Crystal, Symmetry, Functional, AU
hexagonal Hf₆Sn₂Ge, P-62m, ML-r2SCAN, 0.30
monoclinic NiCo₃(VO₄)₄, Pm, ML-r²SCAN+U, 0.44
tetragonal ZrIr₂Ga₇, I4/mmm, ML-r2SCAN, 0.169
tetragonal HfZr₅Zn₄, P4mm, ML-r2SCAN, 1.63
orthorhombic Mg₈Sn₇GeSe₁₆, Pbca, ML-r²SCAN+rVV10, 0.47
tetragonal BeIn₂SnN₄, I-42m, ML-r2SCAN, 0.98
monoclinic Ca₆Cu₂Si₇, C2/m, ML-r2SCAN, 0.200
ThNiAl, P-62m, ML-r2SCAN, 0.53
cubic V₄Ga₂C, Fd-3m, ML-r2SCAN, 0.083
monoclinic Rb₅FeO₄, P2₁/c, ML-r²SCAN+U+rVV10, 0.53
BiTiSe2, P2/c, ML-r2SCAN, 4.9
orthorhombic Zr₃Ti₆S₂O₃, Ama2, ML-r2SCAN, 0.113
orthorhombic GdLu₇O₁₂, I2₁2₁2₁, ML-r2SCAN, 0.123
Zr3AuSe, Pm-3m, ML-r2SCAN, 1.20
trigonal Ti₄IrB₃C₂, P-3m1, ML-r2SCAN, 0.113
tetragonal ScHf₂Ru₃, P4/mmm, ML-r2SCAN, 0.38
monoclinic Ca₂ZrSnN₄, P2/m, ML-r2SCAN, 0.117
Ag3Fe, P4/mmm, ML-r2SCAN, 1.58
hexagonal CsSmS₂, P6₃/mmc, ML-r²SCAN+rVV10, 0.272
Sc10Zn3Si2, Pnnm, ML-r2SCAN, 0.215
monoclinic La₃NiZn₃, C2/m, ML-r2SCAN, 2.03
CsPd4As2, R-3m, ML-r2SCAN, 1.89
pentlandite-type Co₈RuS₈, -, ML-r2SCAN, 0.095
monoclinic TiVMoPb₃O₉, C2/c, ML-r2SCAN, 1.42
LaCuSc4Se8, R3m, ML-r2SCAN, 0.72
HoPt2Si2, I4/mmm, ML-r2SCAN, 2.23
cubic Ta₆V₁₆In₆Sn₂Pt₇, Fm-3m, ML-r2SCAN, 0.113
rhombohedral BaAl₂Sb₂O₇, R32, ML-r²SCAN+rVV10, 1.66
orthorhombic Na₃BO₃, Cmcm, ML-r2SCAN, 1.59
LiAc3Co2O9, P-3m1, ML-r²SCAN+U, 0.103
rhombohedral Ge₅Y₃Te₈, R-3m, ML-r²SCAN+rVV10, 1.53
monoclinic BaLaAlBiSe₃O₁₂, Pc, ML-r2SCAN, 0.50